Estimates, from a fitted model

For each compound: ML-estimated band gap [eV]; ML-estimated thermal conductivity [W/(m K)]; ML-estimated volume modulus [gigapascals]; ML-estimated Debye temperature [kelvin]
Zn0.96Hg0.04Te, 2.0 4.97 49.3 219
Cs2Hg3Cl8, 3.8 0.391 15.6 124
CsN2Br5, 2.5 0.75 9.3 108
Zn2P0.75V0.25HO5, 3.9 2.17 82 409
Tl0.01Cs1.99HfCl4Br2, 4.6 0.55 13.7 139
Ru2Si3Se3, 1.0 7.3 115 388
SrErCuTe2.4Se0.6, 1.4 0.96 43.5 193
Sr2.7Ce1.3Bi3 (I-43d), 0.17 1.00 41.7 173
Sr4Ga4GeSe12, 2.4 0.75 38.0 223
KLaSi0.95Ge0.05S4, 3.8 1.15 27.4 242
Rb3GaAs2, 1.1 0.96 18.3 153
HoP0.92As0.08O4, 8.0 7.2 154 499
RuSe0.1S1.9, 1.3 14.9 186 531
K2Zn3Se0.05S3.95, 3.6 1.58 35.9 274
Cs0.2Rb0.8SnON, 2.3 2.95 62 283
MnIn2Pb0.94Sn0.06S5, 1.4 0.97 47.0 226